ErYAl2O6 (Pmc21, orthorhombic) / ML-DFT (r2SCAN) / shear modulus: 127 GPa